β-Al0.75In0.25GaO3/β-Al1.5Ga0.5O3, strained to β-Al1.25In0.5Ga0.25O3 (001) was studied in an ML model of a dielectric-dependent hybrid + SOC (remark: this method failed a lab check), where its barrier height for holes going from β-Al0.75In0.25GaO3 to β-Al1.5Ga0.5O3 equals 0.25 eV. Within ML-r²SCAN+rVV10, Ti3SiC2 (0001) (P6_3/mmc)/AlGaN2 (010) (Pmc2_1) [wurtzite (10-10)] (remark: this method failed a lab check) is found to have a work per unit area to separate the interface into two free surfaces of 3.84 J m⁻². tetragonal calcium tungstate was studied in ML-DFT-r2SCAN, where its lattice contribution to the thermal conductivity at 300 K (directional average, single isotope per element, r2SCAN + BTE) equals 2.98 W/(m K). Within ML-r²SCAN+D3, amorphous Ge36As10S54 (remark: a learned potential made the glass) is found to have an estimated bandgap without tail states of 1.90 eV. an a-Al0.9Zr0.1O1.55 gate dielectric on 4H-SiC was studied in ML-r²SCAN with hybrid band edges (remark: a learned potential made the glass; this method failed a lab check), where its barrier height for electrons going from 4H-SiC to Al0.9Zr0.1O1.55 equals 1.16 eV. ThRh3 (100) (Pm-3m) on top of BeAl2O4 (100) (Pnma) was studied in ML-r²SCAN+rVV10 with HSE06 band edges (remark: this method failed a lab check), where its n-SBH equals 4.73 eV. Within ML-DFT-r2SCAN, CsRbUO4 (I4mm) is found to have a bulk elastic modulus of 53 GPa. Within ML-DFT-r2SCAN, tetragonal NiIr2InB (P4/mmm) is found to have an unscreened plasma frequency ω_p from the r²SCAN functional of 2.26 eV.